Estimates, from a fitted model

For each compound: ML-estimated bulk modulus [GPa]; ML-estimated thermal conductivity [W m⁻¹ K⁻¹]; ML-estimated average volume per atom [Å³]; ML-estimated highest Raman-active frequency [cm^-1]; ML-estimated point of fusion [K]
Rb<sub>0.95</sub>Cu<sub>0.05</sub>, 2.85 34.6 82.8 130 340
P2<sub>1</sub>2<sub>1</sub>2<sub>1</sub> ErEuSrO<sub>4</sub>, 120 2.71 14.73 610 2300
Bi<sub>2</sub>FeI<sub>3</sub>O<sub>9</sub>, 60 1.25 16.43 710 990
Ba<sub>2</sub>CaO<sub>2</sub>Cl<sub>2</sub>, 52 1.38 22.7 430 1500
AlLa<sub>2</sub>Ge<sub>9</sub>, 72 14.9 20.8 260 1200
V0.2425Ir0.7275Sb2, 115 4.98 22.3 250 1400
N<sub>0.95</sub>S<sub>0.05</sub>H<sub>4</sub>As<sub>4</sub>O<sub>6</sub>I, 23.5 1.39 14.37 2100 600
NiNdSb, 85 6.1 22.1 200 1600